Machine-learning estimates for possibly hypothetical materials

ML-r²SCAN run on V₃Zr₂Te₄ in C2/m finished: reflectance at the dip minimum = 39 %